Surrogate-model predictions

cubic YZn(100)/cubic Laves phase YNi2(111) junction by ML-estimated r2SCAN+rVV10 → work of separation 3.11 J/m²
tetragonal HgCdTe2(100) [zincblende (110)]/tetragonal BAsO4(100) junction by ML-estimated r2SCAN+rVV10 → work of separation 0.44 J/m²
Pbcn Rh2S3(100) on Fm-3m NiO(100) by ML-estimated r2SCAN+rVV10 → work of separation 0.98 J/m²
Fm-3m ScAs(100) on I4/mmm Cs2HgO2(101) by ML-estimated r2SCAN+rVV10 (remark: this method failed a lab check: work of separation) → work of separation 0.29 J/m²
monoclinic ZrTe3(001)/β′-TaRu(111) junction by ML-estimated r2SCAN+rVV10 → work of separation 2.12 J/m²
Fd-3m HfMo2(100) on Pm-3m NdZn(100) by ML-estimated r2SCAN+rVV10 → work of separation 3.93 J/m²
interface between Co(0001) and Mg-terminated MgB2(0001) (aluminium diboride structure) by ML-estimated r2SCAN+rVV10 (remark: this method has passed no lab check, and failed one on pairs that react) → work of separation 3.17 J/m²
cubic LaSb(100)/ε-GaSe(0001) junction by ML-estimated r2SCAN+rVV10 (remark: this method failed a lab check: work of separation) → work of separation 0.31 J/m²
cubic V3Sb(110)/monoclinic TiS3(001) junction by ML-estimated r2SCAN+rVV10 (remark: this method failed a lab check: work of separation) → work of separation 4.86 J/m²
C2/m Ni3Sn4(100) on Pm-3m ScPt3(100) by ML-estimated r2SCAN+rVV10 → work of separation 3.47 J/m²
hexagonal Zn(0001)/orthorhombic PtSi(100) junction by ML-estimated r2SCAN+rVV10 → work of separation 2.02 J/m²
tetragonal BaNb4O6(001)/cubic ScSe(100) junction by ML-estimated r2SCAN+rVV10 → work of separation 1.59 J/m²
hexagonal YB2(11-20)/tetragonal Ni3P(101) junction by ML-estimated r2SCAN+rVV10 → work of separation 3.45 J/m²
hexagonal Sr(10-10)/cubic LaS(100) junction by ML-estimated r2SCAN+rVV10 → work of separation 0.7 J/m²
hexagonal LaSeF(10-12)/rhombohedral Bi2GeTe4(0001) junction by ML-estimated r2SCAN+rVV10 → work of separation 0.38 J/m²
tetragonal Mo5Ge3(110)/hexagonal Hf5Ge3(10-10) junction by ML-estimated r2SCAN+rVV10 → work of separation 3.9 J/m²
tetragonal MoSi2(110)/cubic ZnS(111)A junction by ML-estimated r2SCAN+rVV10 (remark: this method failed a lab check: work of separation) → work of separation 1.13 J/m²
cubic Xe(110)/cubic ScNiBi(110) junction by ML-estimated r2SCAN+rVV10 → work of separation 0.26 J/m²
cubic V3Sb(110)/orthorhombic CaAg(010) junction by ML-estimated r2SCAN+rVV10 → work of separation 2.1 J/m²
rhombohedral BaTiF6(01-12)/cubic Cs2PbCl6(100) junction by ML-estimated r2SCAN+rVV10 → work of separation 0.17 J/m²
hexagonal PtSn(10-10)/trigonal Ho2O2Se(0001) junction by ML-estimated r2SCAN+rVV10 (remark: this method failed a lab check: work of separation) → work of separation 0.61 J/m²
Pm-3m Ti3InN(100) on F-43m InSb(100) by ML-estimated r2SCAN+rVV10 (remark: this method failed a lab check: work of separation) → work of separation 2.11 J/m²
P213 CoSi(110) on C2/m CuAl(11-2) by ML-estimated r2SCAN+rVV10 → work of separation 3.02 J/m²
NaCl-type ThSe(100)/tetragonal ZrO2(001) junction by ML-estimated r2SCAN+rVV10 (remark: this method failed a lab check: work of separation) → work of separation 1.06 J/m²
hexagonal Tb(0001)/MAX-phase Ti2AlN(0001) junction by ML-estimated r2SCAN+rVV10 → work of separation 3.14 J/m²
SiC(110) [F-43m]/orthorhombic LaCrO3(001) junction by ML-estimated r2SCAN+rVV10 → work of separation 3.66 J/m²
Fm-3m Al(111) on Pbcn CaB2O4(001) by ML-estimated r2SCAN+rVV10 (remark: this method failed a lab check: work of separation) → work of separation 0.56 J/m²
hexagonal Cd(10-10)/monoclinic Nb2Se(001) junction by ML-estimated r2SCAN+rVV10 → work of separation 0.96 J/m²
cubic TiIr3(100)/hexagonal Ti2GaC(0001) junction by ML-estimated r2SCAN+rVV10 → work of separation 6.5 J/m²
P-3m1 SrMg2N2(0001) on Pnnm InS(101) by ML-estimated r2SCAN+rVV10 → work of separation 1.17 J/m²
cubic HoTl(100)/cubic Co2MnGa(100) junction by ML-estimated r2SCAN+rVV10 → work of separation 3.8 J/m²
orthorhombic Hf3AlN(021)/orthorhombic ScGe(111) junction by ML-estimated r2SCAN+rVV10 → work of separation 2.7 J/m²